Learned estimates of DFT results for real and hypothetical materials:

With ML-HSE06 with spin–orbit coupling, we obtain for the In0.75Ga0.25As0.75P0.25/In0.25Ga0.75As0.75Sb0.25 heterojunction, pseudomorphic on InP(110) (remark: this method failed a lab check) a barrier height for electrons going from the first layer to the second layer of 0.12 eV.

Calculations on HfCo10B3 (Fm-3m) with ML-r²SCAN, quasi-harmonic to first order yield a mean linear thermal expansion coefficient at room temperature from r2SCAN of 10.5 ppm/°C.